Estimated by a model fitted to DFT

NbPd3(112) (I4/mmm) deposited on TiAl3(112) (I4/mmm) was studied in ML-predicted r²SCAN+rVV10, where its work of separation equals 4.22 J/m^2. Within ML-predicted r²SCAN+rVV10, Nb2C(100) (Pnma) deposited on GdVO4(110) (I4_1/amd) (remark: this method failed a lab check: work of separation) is found to have a work of separation of 2.15 J/m^2. Within ML-predicted r²SCAN+rVV10, Au(111) (Fm-3m) deposited on PdAs2(100) (Pa-3) is found to have a work of separation of 1.74 J/m^2. Within ML-predicted r²SCAN+rVV10, Al(100) (Fm-3m) deposited on TbMg(110) (Pm-3m) is found to have a work of separation of 1.94 J/m^2. Pm-3m NdZn(111) on P4/nmm BiOF(001) was studied in ML-predicted r²SCAN+rVV10 (remark: this method failed a lab check: work of separation), where its work of separation equals 1.77 J/m^2. LaCu2(10-11) (P6/mmm) deposited on KNdS2(0001) (R-3m) was studied in ML-predicted r²SCAN+rVV10 (remark: this method failed a lab check: work of separation), where its work of separation equals 0.41 J/m^2. Within ML-predicted r²SCAN+rVV10, Fd-3m YIr2(111) on Fddd TiSi2(001) is found to have a work of separation of 3.73 J/m^2. Within ML-predicted r²SCAN+rVV10, Ca(001) bonded to MgO(001) (remark: this method failed a lab check: a work of adhesion's change between two substrates) is found to have a work of separation of 0.3 J/m^2. SrAg5(11-21) (P6/mmm) deposited on K(110) (Im-3m) was studied in ML-predicted r²SCAN+rVV10, where its work of separation equals 0.75 J/m^2. Within ML-predicted r²SCAN+rVV10, Cu(100) (Fm-3m) deposited on TlI(001) (Cmcm) (remark: this method failed a lab check: work of separation) is found to have a work of separation of 0.91 J/m^2. Within ML-predicted r²SCAN+rVV10, R-3m RbDyO2(10-14) on R-3m Bi2Te2Se(0001) is found to have a work of separation of 0.37 J/m^2. Within ML-predicted r²SCAN+rVV10, I4/m Ti5Te4(110) on Pm-3m LuMg(100) is found to have a work of separation of 1.69 J/m^2. TaSi2(10-10) (P6_422) deposited on ZnF2(110) (P4_2/mnm) was studied in ML-predicted r²SCAN+rVV10 (remark: this method failed a lab check: work of separation), where its work of separation equals 1.56 J/m^2. F-43m CdSe(110) on I-42d CuGaSe2(101) was studied in ML-predicted r²SCAN+rVV10, where its work of separation equals 0.6 J/m^2. MgCl2(0001) (P-3m1) deposited on Y3TaO7(110) (C222_1) was studied in ML-predicted r²SCAN+rVV10, where its work of separation equals 0.46 J/m^2. Within ML-predicted r²SCAN+rVV10, NdS(100) (Fm-3m) deposited on TiSb2(101) (I4/mcm) is found to have a work of separation of 1.16 J/m^2.